# Neural-network predictions (not simulated directly)

1. CuGa₂VN₄ [Pmn2₁, #31], (010)-oriented surface: ML-r2SCAN meta-GGA surface energy σ 1.22 J m-2